{"formula": "monoclinic CaLa8Al6Zn4", "sg": "Pm", "xc": "ML-DFT-r2SCAN", "least unscreened plasma energy over polarisations [eV]": 1.35}
{"formula": "Bi8In2Sb", "sg": "P4/mmm", "xc": "ML-DFT-r2SCAN", "least unscreened plasma energy over polarisations [eV]": 4.65}
{"formula": "La2Os2Ag", "sg": "P4/mbm", "xc": "ML-DFT-r2SCAN", "least unscreened plasma energy over polarisations [eV]": 2.67}
{"formula": "monoclinic La3Ir2Si4", "sg": "C2/m", "xc": "ML-DFT-r2SCAN", "least unscreened plasma energy over polarisations [eV]": 2.26}